* V2SiNi6P4 (Cmmm): ML-r²SCAN plasma energy 2.22 eV
* Sc3AlO6 (Pnma), neutral O vacancy, O-rich: ML-r²SCAN E_f 6.74 eV
* interface between Ag(001) and LiTaO3(10−10) (lithium niobate structure): ML-r2SCAN+rVV10 with HSE06 band edges n-SBH 1.36 eV
* Rh-Au-Be compound RhAuBe2 (Fm-3m, No. 225): ML-PBEsol shear elastic modulus 61 GPa
* La-Ba-Ga compound LaBa6Ga2 (P4/mmm, No. 123): ML-r²SCAN formation energy from the elements -0.20 eV/atom
* B1 S2 (P2_1/c, No. 14), Cl(S): ML-r2SCAN+rVV10 with HSE06 band edges (remark: further charges may be stable) (1+/0) thermodynamic transition level above the valence band edge 0.91 eV
* interface of Pb0.5Ba0.5ZrO3 with K0.5Na0.5Ta0.75Nb0.25O3, strained to PrScO3 (001): an ML model of a dielectric-dependent hybrid+SOC (remark: this method failed a lab check) ΔEv (Ba0.5Pb0.5ZrO3 relative to K0.5Na0.5Ta0.75Nb0.25O3) 0.65 eV
* O5 P1 Sb1 (P2_12_12_1, No. 19), Si(P): ML-r2SCAN with HSE06 band edges (remark: further charges may be stable) (0/1-) thermodynamic transition level above the valence band edge 1.66 eV
* amorphous 77.3TiO2·17.2Al2O3·5.5Nb2O5: ML-r²SCAN (remark: a learned potential made the glass) static k value 22.5
* Pt5Ge2 (C2/c): ML-r²SCAN incompressibility 193 GPa
* interface between Ag(001) and V2C(110) (ζ-Fe2N structure): ML-r2SCAN+rVV10 (remark: this method failed a lab check) separation work 2.57 J/m2
* Mo1 O48 Sn1 Sr23 W7 (P-1, No. 2): ML-r²SCAN low-frequency dielectric constant 29.6